Wherever a method is named below, the value is a machine-learned estimate of what it would give, not a calculation or measurement. Some random noise has been added.

Turning to an interstitial B atom at the interface of Si(001) with an overlayer of Ga (α-gallium) (remark: an idealized interface), the ML-predicted r2SCAN dopant segregation energy (best interface site relative to the semiconductor interior, negative if the interface is preferred) amounts to -3.3 eV.
For the Ru interstitial located at the Si(001)/TaC boundary (remark: an idealized interface), we find the ML-predicted r2SCAN interfacial segregation energy (energy at the preferred interface site, taking the semiconductor interior as zero) to be about -2.9 eV.
For the segregation energy per atom (most stable interface position minus a position inside the semiconductor) of substitutional Sb at the interface of Ru2Si on SiGe(001) (remark: an idealized interface), ML-predicted r2SCAN yields -1.07 eV.
Result for one Ti atom in an interstitial position sitting between the Ir (fcc) film and the Si(110) surface (remark: an idealized interface), ML-predicted r2SCAN level, interface segregation energy (referenced to the dopant inside the semiconductor, negative if the best interface site attracts it): -2.0 eV.
As for the BaGe6/Si(001) interface with S on the Si sublattice (remark: an idealized interface), the segregation energy (best interface site versus semiconductor bulk, negative values favour pile-up) with ML-predicted r2SCAN comes out at about -3.8 eV.
For an extra S atom between lattice sites at the interface between ScGe and Ge(111) (remark: an idealized interface), the segregation energy per atom (most stable interface position minus a position inside the semiconductor) expected from ML-predicted r2SCAN is -2.2 eV.
Property: interface segregation energy (referenced to the dopant inside the semiconductor, negative if the best interface site attracts it); system: N occupying one Si site at the junction of VGe2 and Si(110) (remark: an idealized interface); ML-predicted r2SCAN value: -1.77 eV.
The value we adopt for the ML-predicted r2SCAN interface segregation energy (lowest-energy interface site minus semiconductor bulk site) of interstitial Ru at the junction of HfN and Ge(110) (remark: an idealized interface) is -2.6 eV.
For a substitutional In atom at the plane of contact between VH2 and Si(001) (remark: an idealized interface), the solute segregation energy (energy with the dopant at its preferred interface site less that with it in the semiconductor) at the ML-predicted r2SCAN level of theory is about -2.0 eV.
Q: What is the ML-predicted r2SCAN interfacial segregation energy (energy at the preferred interface site, taking the semiconductor interior as zero) for substitutional Bi on the Ge site placed at the PtSi-on-Ge(111) interface (remark: an idealized interface)? A: -1.0 eV.
ML-predicted r2SCAN segregation energy (final minus initial energy as the dopant leaves the semiconductor interior for the best interface site) for an interstitial Zn atom located at the Ge(001)/GdSi (FeB type) boundary (remark: an idealized interface): -2.87 eV.
The predicted segregation energy (minimum dopant energy over interface sites minus its energy within the semiconductor) for an extra Ru atom between lattice sites sitting between the Sc (hcp) film and the Si(001) surface (remark: an idealized interface), using ML-predicted r2SCAN, is -2.7 eV.
